| formula | method | remark | result |
|---|---|---|---|
| KTa0.5Nb0.5O3/Ba0.5Sr0.5TiO3 heterojunction on a (001) LaAl0.75Sc0.25O3 substrate | an ML model of a dielectric-dependent hybrid+SOC | this method failed a lab check | conduction band step from KTa0.5Nb0.5O3 to Ba0.5Sr0.5TiO3 0.35 eV |
| K0.5Na0.5TaO3/Na0.5Ag0.5TaO3 heterojunction on a (001) PrScO3 substrate | an ML model of a dielectric-dependent hybrid+SOC | this method failed a lab check | conduction band step from K0.5Na0.5TaO3 to Na0.5Ag0.5TaO3 0.15 eV |